Machine-learning estimates, not calculations

| formula | method | remark | result |
|---|---|---|---|
| Pm-3m PdCu3(111) on Im-3m Na(111) | ML-estimated r2SCAN+rVV10 | - | work of separation per unit area 1.44 J/m² |
| pyrite-type RuTe<sub>2</sub>(110)/cubic HfPdSn(110) interface | ML-estimated r2SCAN+rVV10 | - | work of separation per unit area 2.59 J/m² |
| I4/mcm Ni2B(101) on Pmc21 ScAlN2(010) [wurtzite (10-10)] | ML-estimated r2SCAN+rVV10 | this method failed a lab check: work of separation | work of separation per unit area 2.71 J/m² |
| Au(001) on B-ended ZrB2(0001) (aluminium diboride structure) | ML-estimated r2SCAN+rVV10 | this method has passed no lab check, and failed one on pairs that react | interface separation energy 3.06 J/m² |
| monoclinic Pt<sub>3</sub>Si(11-1)/bcc Li(110) interface | ML-estimated r2SCAN+rVV10 | - | work of separation per unit area 3.02 J/m² |
| Pm-3m HfRu(110) on Fddd Sc2Se3(001) | ML-estimated r2SCAN+rVV10 | this method failed a lab check: work of separation | work of separation per unit area 1.73 J/m² |
| orthorhombic Cu<sub>3</sub>Ge(001)/orthorhombic antiperovskite Sr<sub>3</sub>SiO(010) interface | ML-estimated r2SCAN+rVV10 | this method failed a lab check: work of separation | work of separation per unit area 1.29 J/m² |
| Fd-3m Pd13Te3(111) on Im-3m Ta(111) | ML-estimated r2SCAN+rVV10 | - | work of separation per unit area 5.41 J/m² |
| antifluorite Ir<sub>2</sub>P(110)/hexagonal Ti(10-11) interface | ML-estimated r2SCAN+rVV10 | - | work of separation per unit area 5.37 J/m² |
| fcc Pd(111)/hexagonal Nb<sub>2</sub>GaC(0001) interface | ML-estimated r2SCAN+rVV10 | - | work of separation per unit area 5.45 J/m² |
| pyrochlore Ca<sub>2</sub>Ta<sub>2</sub>O<sub>7</sub>(100)/orthorhombic Bi<sub>2</sub>TeO<sub>6</sub>(010) interface | ML-estimated r2SCAN+rVV10 | - | work of separation per unit area 1.89 J/m² |
| Mg(0001) on N-ended Ta2N(−12−11) (ε-Fe2N structure) | ML-estimated r2SCAN+rVV10 | this method has passed no lab check, and failed one on pairs that react | interface separation energy 2.45 J/m² |
| cubic BaF<sub>2</sub>(110)/cubic CsF(100) interface | ML-estimated r2SCAN+rVV10 | - | work of separation per unit area 0.53 J/m² |
| P-3m1 PtSe2(0001) on Pm-3m TmAu(111) | ML-estimated r2SCAN+rVV10 | - | work of separation per unit area 2.09 J/m² |
| bcc Na(100)/rhombohedral RbYS<sub>2</sub>(0001) interface | ML-estimated r2SCAN+rVV10 | this method failed a lab check: work of separation | work of separation per unit area 0.49 J/m² |
| cubic LaRu<sub>2</sub>(100)/tetragonal ZrAl<sub>3</sub>(001) interface | ML-estimated r2SCAN+rVV10 | - | work of separation per unit area 4.03 J/m² |
| cubic NaBr(100)/cubic Rb<sub>2</sub>Se(110) interface | ML-estimated r2SCAN+rVV10 | - | work of separation per unit area 0.28 J/m² |
| P-3m1 Ti2O(10-10) on Pm-3m RuAl(100) | ML-estimated r2SCAN+rVV10 | - | work of separation per unit area 6.82 J/m² |
| orthorhombic W<sub>2</sub>C(111)/α-W(100) interface | ML-estimated r2SCAN+rVV10 | - | work of separation per unit area 6.15 J/m² |
| hcp Os(0001)/cubic C(111) interface | ML-estimated r2SCAN+rVV10 | this method failed a lab check: work of separation | work of separation per unit area 5.57 J/m² |
| cubic ScSb(100)/hexagonal MnTe(0001) interface | ML-estimated r2SCAN+rVV10 | this method failed a lab check: work of separation | work of separation per unit area 0.53 J/m² |
| NaCl-type HoS(100)/cubic SrTl(110) interface | ML-estimated r2SCAN+rVV10 | - | work of separation per unit area 1.06 J/m² |
| α-Ta(100)/cubic TiW(111) [bcc (111)] interface | ML-estimated r2SCAN+rVV10 | - | work of separation per unit area 4.8 J/m² |
| cubic K<sub>2</sub>Pt(110)/half-Heusler TaRuSb(110) interface | ML-estimated r2SCAN+rVV10 | - | work of separation per unit area 1.68 J/m² |